Surrogate-model predictions

{"formula": "4H-CSi", "sg": "P6_3mc", "case": "pair made of H in an interstitial position and Cu in an interstitial position (H_{i}–Cu_{i})", "xc": "ML-HSE06", "remark": "shallow levels aren't counted", "charge-state transition level (+2/0) referenced to the VBM [eV]": 1.14}
{"formula": "o-HfO2", "sg": "Pca2_1", "case": "pair made of K incorporated on the Hf sublattice and Al incorporated on the Hf sublattice (K_{Hf}–Al_{Hf})", "xc": "ML-HSE06", "remark": "shallow levels aren't counted", "charge-state transition level (-2/-4) referenced to the VBM [eV]": 2.3}